Estimates, from a fitted model

# ML-estimated heat of formation [eV per atom]; ML-estimated point of fusion [K]; ML-estimated Debye temperature θ_D [K]
Co5I3, -0.12, 1075, 180
CrSc2Sb3, -0.75, 1542, 286
Mg3Ho2O6 (Pnnm), -3.4, 2260, 530
Fe3InBr2O5, -1.5, 1310, 292
Gd2MnC3, -0.44, 2027, 387
RbK2B3H12, -0.38, 803, 301
ZnH2Br2O, -1.1, 497, 186
Zr3As, -0.8, 2037, 269